A fitted model's guesses for materials that may not exist (not calculations):

We ran ML-DFT (r2SCAN) on Ba4PtTi3O12 (space group No. 156) and found that its ion-clamped dielectric constant (r²SCAN) is 5.46.

When Sc7ThB8 (space group No. 123) is calculated with ML-DFT (r2SCAN), the shear modulus is 88 GPa.

When P6/mmm NbB2(10-11) on Fd-3m La2Zr2O7(110) is calculated with ML-r2SCAN+rVV10 with HSE06 band edges (remark: this method failed a lab check), the electron Schottky barrier is 1.89 eV.

We ran ML-DFT (r2SCAN) on Hf2Zn (space group No. 140) and found that its Drude plasma frequency calculated with r2SCAN is 3.46 eV.